ML-r²SCAN gives Bi1 W5 (P6₃mc, hexagonal) a plasma frequency of 4.2 eV. ML-HSE06 + SOC predicts that the HgZnSe (Hg fraction 0.3125)–InAlAs (In fraction 0.3125) heterointerface, coherently strained to (110)-oriented InP (remark: this method failed a lab check) has a hole barrier from the first layer into the second of -0.4 eV.